Estimated by a model fitted to DFT

compound	theory	remark	work of separation per unit area [J m⁻²]
Mo5Si3(110)/Na2Se(110) interface	ML-predicted r2SCAN+rVV10	this method failed a lab check: work of separation	1.18